Surrogate-model predictions

According to ML-estimated HSE06, the Ta_Hf-W_Hf pair in HfO2 (Pca21) has a binding energy (Fermi level at the host's own trapped hole's level) of -0.03 eV.